SrCa2MgTe4 (space group Cmcm); ML-r²SCAN+rVV10 shifted to the HSE06 gap; optical absorption coefficient for vertical transitions at a wavelength of 589 nm 0.0 per μm
InK6SbAsS6Cl7 (space group P1); ML-r²SCAN+rVV10 shifted to the HSE06 gap; optical absorption coefficient for vertical transitions at a wavelength of 589 nm 0.0 per μm
RaHfS3 (space group I4/mcm); ML-r²SCAN shifted to the HSE06 gap + SOC; optical absorption coefficient for vertical transitions at a wavelength of 589 nm 6.0 per μm
GaKRb2O3 (space group C2/m); ML-r²SCAN shifted to the HSE06 gap; optical absorption coefficient for vertical transitions at a wavelength of 589 nm 0.0 per μm
Bi2ZnBa2 (space group Cmc21); ML-r²SCAN+rVV10 shifted to the HSE06 gap; optical absorption coefficient for vertical transitions at a wavelength of 589 nm 28.1 per μm
AlSbPbS5 (space group P63/m); ML-r²SCAN+rVV10 shifted to the HSE06 gap; optical absorption coefficient for vertical transitions at a wavelength of 589 nm 1.7 per μm
Al34GdBN36 (space group P3m1); ML-r²SCAN shifted to the HSE06 gap; optical absorption coefficient for vertical transitions at a wavelength of 589 nm 0.0 per μm
Al2Ge2S7 (space group Pmn21); ML-r²SCAN shifted to the HSE06 gap; optical absorption coefficient for vertical transitions at a wavelength of 589 nm 0.0 per μm
In3Ga3P2S6 (space group Cmc21); ML-r²SCAN+rVV10 shifted to the HSE06 gap; optical absorption coefficient for vertical transitions at a wavelength of 589 nm 0.0 per μm
C12H14Cl2I4N2Pb (space group P21/c); ML-r²SCAN+rVV10 shifted to the HSE06 gap; optical absorption coefficient for vertical transitions at a wavelength of 589 nm 0.0 per μm
V5Tl6Mn3K4Br4F26 (space group R3); ML-r²SCAN+U shifted to the HSE06 gap; optical absorption coefficient for vertical transitions at a wavelength of 589 nm 0.0 per μm
Re12Cl24O11F22 (space group P1); ML-r²SCAN+U shifted to the HSE06 gap; optical absorption coefficient for vertical transitions at a wavelength of 589 nm 0.4 per μm
Cd8Mn2Se5S5 (space group C2); ML-r²SCAN shifted to the HSE06 gap; optical absorption coefficient for vertical transitions at a wavelength of 589 nm 2.1 per μm
Cu2Ga4SiGeO12 (space group P21/c); ML-r²SCAN+U shifted to the HSE06 gap; optical absorption coefficient for vertical transitions at a wavelength of 589 nm 0.0 per μm
PdInSbBr6 (space group C2); ML-r²SCAN+U shifted to the HSE06 gap; optical absorption coefficient for vertical transitions at a wavelength of 589 nm 4.9 per μm
Zn3Sn3Sb3AsP2 (space group Cc); ML-r²SCAN+rVV10 shifted to the HSE06 gap; optical absorption coefficient for vertical transitions at a wavelength of 589 nm 26.3 per μm
RbCrAs2Se7 (space group C2); ML-r²SCAN+rVV10 shifted to the HSE06 gap; optical absorption coefficient for vertical transitions at a wavelength of 589 nm 2.6 per μm
SnMnCl4 (space group P-1); ML-r²SCAN+U shifted to the HSE06 gap; optical absorption coefficient for vertical transitions at a wavelength of 589 nm 0.0 per μm
Bi3SeCl7 (space group P3m1); ML-r²SCAN shifted to the HSE06 gap + SOC; optical absorption coefficient for vertical transitions at a wavelength of 589 nm 0.0 per μm
pyrochlore Sn2Lu2O7; ML-r²SCAN shifted to the HSE06 gap; optical absorption coefficient for vertical transitions at a wavelength of 589 nm 0.0 per μm
C16H12I2Pt4 (space group P21/c); ML-r²SCAN+rVV10 shifted to the HSE06 gap; optical absorption coefficient for vertical transitions at a wavelength of 589 nm 0.1 per μm
MgSc7Ni3IO19 (space group Pnc2); ML-r²SCAN+U shifted to the HSE06 gap; optical absorption coefficient for vertical transitions at a wavelength of 589 nm 1.8 per μm
GaNaGeO4 (space group R3); ML-r²SCAN shifted to the HSE06 gap; optical absorption coefficient for vertical transitions at a wavelength of 589 nm 0.0 per μm
BaAgYS3 (space group P21/m); ML-r²SCAN+rVV10 shifted to the HSE06 gap; optical absorption coefficient for vertical transitions at a wavelength of 589 nm 0.1 per μm
BiGaSr4O8 (space group Cmmm); ML-r²SCAN shifted to the HSE06 gap; optical absorption coefficient for vertical transitions at a wavelength of 589 nm 0.0 per μm
Sb8H8O2S2 (space group P-1); ML-r²SCAN+rVV10 shifted to the HSE06 gap; optical absorption coefficient for vertical transitions at a wavelength of 589 nm 8.9 per μm
TlScPa2O8 (space group Pccn); ML-r²SCAN shifted to the HSE06 gap; optical absorption coefficient for vertical transitions at a wavelength of 589 nm 0.0 per μm
ordered Ba0.25Ca0.75Se (space group P4/mmm); ML-r²SCAN+rVV10 shifted to the HSE06 gap; optical absorption coefficient for vertical transitions at a wavelength of 589 nm 0.0 per μm
C9H16B9SeO (space group P-1); ML-r²SCAN+rVV10 shifted to the HSE06 gap; optical absorption coefficient for vertical transitions at a wavelength of 589 nm 0.0 per μm
Ga10AlY3TeO24 (space group P-31c); ML-r²SCAN shifted to the HSE06 gap; optical absorption coefficient for vertical transitions at a wavelength of 589 nm 0.0 per μm
FeAl2Sb2P6O24 (space group P21/c); ML-r²SCAN+U shifted to the HSE06 gap; optical absorption coefficient for vertical transitions at a wavelength of 589 nm 0.0 per μm
W3Mo3V2Ta2O28 (space group P1); ML-r²SCAN shifted to the HSE06 gap; optical absorption coefficient for vertical transitions at a wavelength of 589 nm 0.0 per μm